Properties predicted by machine learning for materials that may not exist (not first-principles results).

When the (103) tetragonal Co4ZnAl5 surface [P4/mmm] is calculated with ML-DFT-r2SCAN, the E_vac − E_F is 4.62 eV.
We ran ML-DFT-r2SCAN on the (201) surface of Ag7Zn4Al [C2/m] and found that its E_vac − E_F is 4.46 eV.